Every entry in this file is a machine-learned estimate of what the listed functional would return, not a calculated or measured result. Some random noise has been added.

The entry for the Sb(0001)-on-S-ended 211 MAX-type Ti2SC(0001) interface carrying S at 1.57 monolayer coverage (remark: this method has passed no lab check, and failed one on pairs that react) records the ML-estimated r2SCAN+rVV10 impurity-modified work of separation as 0.6 J/m2.
Property: pairwise binding energy; system: a single N atom replacing P immediately neighbouring one Li atom in an interstitial position in zinc-blende GaP (remark: all defects neutral); ML-estimated HSE06 value: 0.6 eV.
Estimated film-substrate work of separation (including relaxation, with the impurity remaining on the surface where it is more stable) for Ti(0001) bonded to TeO2(101) (paratellurite structure) with 11.6 atoms of B per square nanometre in between (remark: not checked against measurements) (ML-estimated r2SCAN): about 2.89 J/m2.
The ML-estimated HSE06 data give the neutral-pair binding energy (positive when the pair is more stable than its separate neutral parts) for Bi at a site normally held by O adjacent to a single C interstitial in anatase TiO2 as 0.9 eV.
For a system consisting of the 1NN complex of one Ru atom in an interstitial position with substitutional As on the O site in BeO (P63mc), the ML-estimated HSE06 binding energy (energy released when two neutral defects form a neutral pair) is 5.2 eV.
Here the total binding energy (neutral cluster relative to all its separate neutral parts, positive if bound) for a dopant-vacancy complex of composition ZnMgV in germanium is given by ML-estimated HSE06 as 2.5 eV.
Within ML-estimated HSE06, the pairwise binding energy for a complex of substitutional As on the O site and Cl at a site normally held by O at nearest-neighbour separation in hafnon, HfSiO4 (remark: all defects neutral) comes to 4.1 eV.
The defect binding energy (pair and separate parts all uncharged, positive means bound) for Ge (Fd-3m) with the H interstitial sitting right next to a single Ti atom replacing Ge, according to ML-estimated HSE06, is about 1.6 eV.
For reference, the ML-estimated HSE06 defect-pair binding energy (all species neutral, positive for attraction) for Ge (Fd-3m) containing substitutional Ru and interstitial Li as nearest neighbours is about 1.24 eV.
Note that the ML-estimated r2SCAN interfacial segregation energy (energy at the preferred interface site, taking the semiconductor interior as zero) for a substitutional P atom at the Si(111) face beneath a layer of Er5Si3 (remark: an idealized interface) is -1.72 eV.
Applied to the Pd(111)/rock salt-type CaO(110) junction incorporating Ti at a dose of 7.7e14 cm^-2 (remark: not checked against measurements), ML-estimated r2SCAN gives the relaxed film-substrate work of separation as 2.1 J/m2.
